In0.1875Ga0.8125Sb/In0.0625Al0.5Ga0.4375As0.8125P0.1875 on InP(110) was studied in ML-HSE06 + spin-orbit coupling (remark: this method failed a lab check), where its VBM of In0.1875Ga0.8125Sb relative to In0.0625Al0.5Ga0.4375As0.8125P0.1875 equals 1.16 eV.